orthorhombic antimony telluroiodide (102) surface (space group Pnma)
functional: ML-r2SCAN+rVV10
surface energy γ: 0.22 J/m2

rhombohedral Ba12PtAg6 (01-12) surface (space group R-3)
functional: ML-DFT-r2SCAN
surface energy γ: 0.37 J/m2

monoclinic (NH4)3P3O6N3H3·H2O (001) surface (space group P2_1)
functional: ML-r2SCAN+rVV10
surface energy γ: 0.28 J/m2

orthorhombic YMgZn (102) surface (space group Pnma)
functional: ML-DFT-r2SCAN
surface energy γ: 1.16 J/m2

hexagonal KSc2S3 (10-10) surface (space group P6_3/mmc)
functional: ML-DFT-r2SCAN
surface energy γ: 0.58 J/m2

rhombohedral Ti8N5 (01-15) surface (space group R-3m)
functional: ML-DFT-r2SCAN
surface energy γ: 2.24 J/m2

Ni2CuZn4 (space group I4/mmm), (001) surface
functional: ML-DFT-r2SCAN
surface energy γ: 1.37 J/m2

rhombohedral CaNd4Bi3O5 (3-2-12) surface (space group R-3)
functional: ML-DFT-r2SCAN
surface energy γ: 0.70 J/m2

monoclinic calcium magnesium tungstate (110) surface (space group P2_1/c)
functional: ML-DFT-r2SCAN
surface energy γ: 1.33 J/m2

orthorhombic Sr4PtBO3N (010) surface (space group Imm2)
functional: ML-r2SCAN+rVV10
surface energy γ: 0.78 J/m2

orthorhombic BeZn2Ge3N6 (110) surface (space group Cmc2_1)
functional: ML-DFT-r2SCAN
surface energy γ: 1.79 J/m2

orthorhombic Na2MnTe2 (011) surface (space group Ibam)
functional: ML-r2SCAN+rVV10
surface energy γ: 0.36 J/m2

triclinic LuAgPoTe (001) surface (space group P1)
functional: ML-DFT-r2SCAN
surface energy γ: 0.31 J/m2

orthorhombic zinc dicyanamide (001) surface (space group Pnma)
functional: ML-r2SCAN+rVV10
surface energy γ: 0.17 J/m2

ScCuAu4Al2 (space group R-3m), (10-11) surface
functional: ML-DFT-r2SCAN
surface energy γ: 1.17 J/m2

P8Al4MoO3 (space group P-3m1), (0001) surface
functional: ML-DFT-r2SCAN
surface energy γ: 0.36 J/m2